Estimates for ideal, clean interfaces

According to surrogate r2SCAN+rVV10, hexagonal LiPd(0001) on tetragonal Sn(110) has a work of separation per unit area of 2.2 J m⁻². At the surrogate r2SCAN+rVV10 level, cubic Laves phase LuIr2(100) on A15 W(100) shows a work of separation per unit area of 5.87 J m⁻². According to surrogate r2SCAN+rVV10, CrB-type TaB(111) on monoclinic MoO2(10-1) has a work of separation per unit area of 2.93 J m⁻². At the surrogate r2SCAN+rVV10 level, tetragonal Pd4Se(100) on cubic CoGa(110) shows a work of separation per unit area of 3.38 J m⁻². At the surrogate r2SCAN+rVV10 level, face-centered cubic Pt(100) on trigonal SrZn2As2(10-11) (remark: this method failed a lab check: work of separation) shows a work of separation per unit area of 2.39 J m⁻². At the surrogate r2SCAN+rVV10 level, I4/mcm CuAl2(110) on P6/mmm YCu5(11-21) shows a work of separation per unit area of 2.85 J m⁻². At the surrogate r2SCAN+rVV10 level, rhombohedral KDyS2(0001) on orthorhombic KAuO2(001) shows a work of separation per unit area of 0.84 J m⁻². At the surrogate r2SCAN+rVV10 level, cubic CuCl(111)A on hexagonal ZnS(0001)A [4H polytype] shows a work of separation per unit area of 1.3 J m⁻². According to surrogate r2SCAN+rVV10, NaCl-type PaAs(100) on monoclinic Pt3Si(11-1) has a work of separation per unit area of 2.88 J m⁻². According to surrogate r2SCAN+rVV10, P63/mcm Hf5Ge3(0001) on P63/mmc MnSb(10-11) has a work of separation per unit area of 2.78 J m⁻². According to surrogate r2SCAN+rVV10, cubic SrHg(111) on tetragonal Nb5Si3(101) has a work of separation per unit area of 2.05 J m⁻². According to surrogate r2SCAN+rVV10, Pm-3m Ti3InN(100) on I-42d CdSnAs2(100) (remark: this method failed a lab check: work of separation) has a work of separation per unit area of 2.19 J m⁻². At the surrogate r2SCAN+rVV10 level, Ti(0001) on MgWO4(−111) (wolframite structure) (remark: this method failed a lab check: a work of adhesion's change between two substrates) shows an interface separation energy of 3.53 J m⁻². At the surrogate r2SCAN+rVV10 level, body-centered cubic Nb(100) on orthorhombic perovskite CaMnO3(010) (remark: this method failed a lab check: work of separation) shows a work of separation per unit area of 3.9 J m⁻². At the surrogate r2SCAN+rVV10 level, cubic ZrRh3(110) on tetragonal MnF2(100) (remark: this method failed a lab check: work of separation) shows a work of separation per unit area of 1.57 J m⁻². At the surrogate r2SCAN+rVV10 level, a Pd(001)/B-terminated AlB2(0001) stack (remark: this method has passed no lab check, and failed one on pairs that react) shows an interface separation energy of 3.69 J m⁻².